{"compound": "Th2Mn2C3", "space_group": "Pma2, no. 28", "system": "(100) facet", "method": "ML-RPBE", "H adsorption energy (RPBE) [eV]": -0.80}
{"compound": "Ti3MgAl2", "space_group": "Cmmm, no. 65", "method": "ML-DFT (r2SCAN)", "plasma frequency ω_p [eV]": 2.69}
{"compound": "Ti15B3Pd2N16", "space_group": "P-31m, no. 162", "method": "ML-DFT (PBEsol)", "modulus of elasticity in shear [GPa]": 156}
{"compound": "Ge18H9Ir6OF", "space_group": "Pc, no. 7", "method": "ML-r2SCAN+rVV10", "conduction-band effective mass [m_0]": 0.71}